Output of a DFT surrogate for materials that may not exist (not simulated directly):

Hf2Pt9Bi (space group No. 123) by ML-r2SCAN -> shear modulus 70 GPa
In0.1875Al0.125Ga0.6875As0.875P0.125/In0.1875Al0.3125Ga0.5As on GaAs(001) by ML-HSE06+SOC (remark: this method failed a lab check) -> electron barrier from the first layer into the second 0.13 eV
Rb4PrBi(BrO3)10 (space group No. 5) by ML-r2SCAN -> formation energy -0.52 eV/atom
Ba2CoRuO6 (space group No. 8) by ML-GW (G0W0 from r2SCAN) -> predicted band gap 1.31 eV
amorphous Al0.6Lu0.4O1.71Be0.19 on GaN by ML-r2SCAN with hybrid band edges (remark: a learned potential made the glass; this method failed a lab check) -> electron barrier 2.16 eV
monoclinic V2O5(001) grown on zircon-type TbAsO4(100) by ML-r2SCAN+rVV10 with HSE06 band edges (remark: 4f levels left out) -> valence offset (film less substrate) -1.42 eV
amorphous Si0.72Y0.18Mg0.1O1.19N0.42 by an ML model of a learned potential -> density 3.12 g/cm³
NbZnInCu3O8 (space group P2/c), at 300 K by ML-r2SCAN -> isotopically pure lattice thermal conductivity 4.2 W/(m K)
CsLiO (space group No. 64) by ML-r2SCAN -> formation energy -1.52 eV/atom
Zr9Ta5FePd6Pt (space group No. 123) by ML-r2SCAN -> shear modulus 51 GPa
HfAsS (space group No. 129) by ML-HSE06 -> predicted band gap 0.00 eV
In0.125Al0.6875Ga0.1875N/GaN heterojunction, coherently strained to (10−10)-oriented GaN by ML-HSE06+SOC (remark: this method failed a lab check) -> electron barrier from the first layer into the second -0.32 eV
Ca2YB2SbO9 (space group No. 2) by ML-r2SCAN -> static dielectric constant 11.4
amorphous Mg0.49Si0.42Ti0.09O1.17N0.22 by ML-r2SCAN (remark: a learned potential made the glass) -> predicted gap with tail states 2.78 eV
tetragonal Cu2ZnSiTe4(001) covered by orthorhombic BaPd(010) by ML-r2SCAN+rVV10 with HSE06 band edges (remark: this method failed a lab check) -> electron barrier 0.24 eV
phosphorus (P) (space group No. 194), isolated Si impurity by ML-r2SCAN+rVV10 -> heat of solution from its element 0.55 eV
tetragonal PtS(112) grown on palmierite-type Ba3V2O8(0001) by ML-r2SCAN+rVV10 with HSE06 band edges -> valence offset (film less substrate) 2.38 eV
Na6ZnGe2 (space group No. 12) by ML-HSE06 -> predicted band gap 0.09 eV
Ru2B3/AlN(000-1) stack by ML-r2SCAN -> interface energy 1.98 J/m²
La2VS4(AsS4) (space group No. 119) by ML-r2SCAN -> static dielectric constant 10.3
sodium arsenide (Na3As) (space group No. 194), at 300 kelvin by ML-r2SCAN -> isotopically pure lattice thermal conductivity 1.38 W/(m K)
tetragonal Bi2O2Se(112) covered by monoclinic Nb2Se(001) by ML-r2SCAN+rVV10 with HSE06 band edges (remark: this method failed a lab check) -> electron barrier -0.56 eV
Ti2O2F3 (space group No. 9) by ML-r2SCAN+U -> formation energy -3.50 eV/atom
amorphous SnO2-ZnO-In2O3 (molar ratio 83.2:11.6:5.3) by ML-r2SCAN+rVV10 (remark: a learned potential made the glass) -> Young's modulus 125 GPa
HfRu on SiGe(001) by ML-r2SCAN -> interface energy 1.05 J/m²
AlCrWO6 (space group No. 163) by ML-r2SCAN+U -> bulk modulus 226 GPa
ordered Mg0.125Zn0.875O (space group No. 156) by ML-HSE06 -> predicted band gap 2.80 eV
tricopper silicide (Cu3Si) (space group No. 59) by ML-r2SCAN, quasi-harmonic to first order -> mean linear thermal expansion at 300 K by r2SCAN 16.7 10⁻⁶/K
Mg14MnVO16 (space group P4/mmm) by ML-r2SCAN+U -> mean electron effective mass 0.37 m_e
CdCu2O3 (space group No. 65) by ML-r2SCAN and HSE06 -> electronic permittivity 5.33
LaHfZn4 (space group No. 74), (011) facet by ML-r2SCAN -> surface energy 1.25 J/m2
LiPd6Sb (space group No. 123) by ML-r2SCAN -> shear modulus 38.5 GPa